Every entry in this file is a machine-learned estimate of what the listed functional would return, not a calculated or measured result. Some random noise has been added.

For a system consisting of the complex formed when the Ni_i defect joins a complex of one vacancy and one Be on adjoining lattice sites in germanium, the estimated HSE06 neutral-interstitial binding energy is about 3.00 eV.
Turning to Ge containing the Pd_i defect attached to a cluster of two Sb substituted next to a vacancy, the estimated HSE06 interstitial detachment energy (cost of moving the added interstitial far from the cluster, all species neutral) amounts to 2.6 eV.
We report the estimated HSE06 binding energy (separated minus paired, all defects neutral) for a single Pt atom replacing Si with substitutional C on the Ge site as its nearest neighbour in SiGe, ordered as zinc blende (the real alloy is random) as about 0.5 eV.
The estimated HSE06 prediction for the binding energy of the added interstitial of interstitial Ag trapped by a cluster of three Se substituted next to a vacancy in Si (remark: all defects neutral) is 2.9 eV.
The entry for the nearest-neighbour pair of an interstitial Na atom and substitutional Mn on the Si site in SiGe records the estimated HSE06 neutral binding energy (referenced to the two isolated neutral defects, positive if pairing is favoured) as about 1.7 eV.
The binding energy (energy released when two neutral defects form a neutral pair) that estimated HSE06 assigns to the first-neighbour pair formed by the vanadium interstitial and B at a site normally held by Ge in SiGe (F-43m) is about 1.4 eV.
The short answer is that the estimated HSE06 neutral binding energy (referenced to the two isolated neutral defects, positive if pairing is favoured) for a single Br atom replacing Si next to the Cr_i defect in SiGe is 1.54 eV.
Applied to the defect in germanium made by adding one Fe atom in an interstitial position to the vacancy-centred B2V cluster (remark: all defects neutral), estimated HSE06 gives the interstitial trapping energy as 3.91 eV.
For the complex formed when interstitial N joins a vacant site bordered by two Al in substitutional positions in Ge (remark: all defects neutral), estimated HSE06 gives the interstitial-to-cluster binding energy as 4.74 eV.
